These calculated values have been blurred a little, so none is exact

| Crystal | Symmetry | System | Functional | Remark | Result |
|---|---|---|---|---|---|
| monoclinic HfO2 | - | In occupying one Hf site and substitutional Y on the Hf site side by side | approximate HSE06 | - | binding energy at E_F = the conduction band's bottom 0.06 eV |
| 4H-SiC | P63mc | complex of B replacing a C atom and a Cl_C substitution | approximate HSE06 | - | 0/-1 charge-state transition energy above the VBM 2.84 eV |
| silicon | - | Al_Si substitution next to a B atom occupying a Si site | approximate HSE06 | - | reaction energy gain for Al_Si(-1) + B_Si(-1) + h⁺ → Al_Si–B_Si(-1) -0.06 eV |
| wurtzite AlN | - | substitutional Li on the Al site next to Ge substituting for Al | approximate HSE06 | - | binding energy of the complex formed via Ge_Al(+1) + Li_Al(-2) → Ge_Al–Li_Al(-1) 0.55 eV |
| α-Al2O3 | R-3c | C on Al's site next to a vacancy of O | approximate HSE06 | C_Al–v_O can rearrange into a lower defect | binding energy of the +1 complex 1.78 eV |
| HfZrO4 | Pc | +2 state of the interstitial Be atom, ordered ferroelectric | approximate r2SCAN | - | activation energy for migration (along [1 0 0]) 0.86 eV |